According to ML-r2SCAN, Tl₄Ir₄(C₂O₄)₃F₆ [P1̄] has an electron density of states mass of 5.7 m_e.

At the ML-r2SCAN level, CaPd(PO₄)₂ [P3̄] shows an electron density of states mass of 17.9 m_e.